# Surrogate-model predictions for possibly hypothetical materials

| compound | theory | remark | predicted E_Tauc [eV] |
|---|---|---|---|
| melt-quenched amorphous (ZrO2)0.907(Ta2O5)0.093 | ML-r2SCAN with HSE06's shift | a learned potential made the glass; this method failed a lab check | 4.91 |
| melt-quenched amorphous (CaO)0.75(ZrO2)0.25 | ML-r2SCAN with HSE06's shift | a learned potential made the glass; this method failed a lab check | 4.95 |
| amorphous Si57B23Al20 oxide | ML-r2SCAN with HSE06's shift | a learned potential made the glass; this method failed a lab check | 7.24 |
| melt-quenched amorphous Ag13Ge11Te66Se10 (at.%) | ML-r2SCAN with HSE06's shift | a learned potential made the glass; this method failed a lab check | 0.41 |
| melt-quenched amorphous (B2O3)0.77(MgO)0.23 | ML-r2SCAN with HSE06's shift | a learned potential made the glass; this method failed a lab check | 7.53 |
| amorphous Ti59Ge24Ta17 oxide | ML-r2SCAN with HSE06's shift | a learned potential made the glass; this method failed a lab check | 4.25 |
| a-In84Ge12Sb4 (at.%) | ML-r2SCAN with HSE06's shift | a learned potential made the glass; this method failed a lab check | 0.73 |
| melt-quenched amorphous Si0.88Zr0.12O0.781N0.813 | ML-r2SCAN with HSE06's shift | a learned potential made the glass; this method failed a lab check | 3.81 |